According to ML-r²SCAN, KAg2O4 [I41/a] has an estimated least direct gap of 0.58 eV.